Estimates, from a fitted model

For each compound: ML-estimated band gap energy [eV]; ML-estimated formation enthalpy [eV/at.]; ML-estimated thermal conductivity [W m⁻¹ K⁻¹]; ML-estimated atomic volume [Å³]; ML-estimated Debye temperature [K]
CdInBiSe4: 1.17 -0.51 0.57 27 179
K2Pt0.8Pd0.2Se2: 1.44 -0.99 1.22 27 186
Cs0.9Ag0.1S: 2.27 -1.15 0.471 37 134
ScAsP1.96Se0.04O8: 5.02 -2.57 2.91 13.6 429
Sb2Se2.96S0.04: 1.15 -0.26 0.88 27 174
calcium bromide chloride: 6.88 -2.57 1.80 30 206
Tl2GaSbTe4: 0.58 -0.31 0.384 32 131
Na7SbO6: 3.66 -1.74 2.84 13.2 466
SrSiAg2Se4: 1.60 -0.85 0.499 25 183
Ni0.2Co0.8Sb2O4: 2.46 -1.43 2.24 15.0 259
Rb3Nb2AsTe11: 0.79 -0.56 0.59 35 142
Ba2YMnInTe7: 0.79 -1.21 0.54 34 170
Ge0.2Te0.4Pb0.6Se0.8: 0.66 -0.38 0.441 29 150
Na2TeSnS6: 2.07 -0.61 0.99 25 220
NaNbS2O7: 3.52 -1.94 2.00 13.7 338
K2NbZnS4: 2.38 -1.29 1.15 26 215
C0.2N0.8: 4.62 0.64 6.6 12.5 281
Li2NiSe8Sn3: 0.90 -0.62 0.92 24 205
Ba0.999Eu0.001AsAg: 0.71 -0.85 2.17 27 226
B0.2Ga0.8N: 3.86 -0.76 16.2 10.4 677
K4MnH6O5: 3.49 -1.37 1.90 13.2 302
In2Cu0.1Ag1.9SeS3: 1.72 -0.51 0.79 25 199
LaNaMo2O8: 3.93 -2.53 2.43 14.0 335
MgNa2Ta2O7: 4.26 -2.88 1.80 12.0 467